Estimates, from a fitted model

For each compound: ML-estimated fundamental gap [eV]; ML-estimated thermal conductivity k [W/(m K)]
La0.75Nd2.25AlS6, 2.27, 1.1
RbSnF0.4Br2.6, 2.57, 0.39
NdV0.9P0.1O4, 3.56, 5.4
Ca4Gd6O13, 5.28, 1.9
SrSc2CdGeSe7, 1.78, 0.74
YbZn2SnSb3, 0.14, 1.8
Eu3Zn3In2Si3S15, 2.56, 1.1
Rb0.06ScSe2Tl0.94, 0.99, 1.1
K3Ca6In5As10, 1.09, 1.5
CrCu0.92Ag0.08Se2, 0.65, 0.9
Li0.5Si0.3Ge0.7Pb1.75S4, 2.11, 0.60
Sr2SmTaO6, 4.44, 2.1
Ba2Ta2S7, 1.31, 0.67
SrCd0.95Mg0.05SiS4, 3.58, 1.0
CsSmSe1.75Te0.25 (#166), 2.48, 1.0
InP0.7Sb0.3, 0.82, 9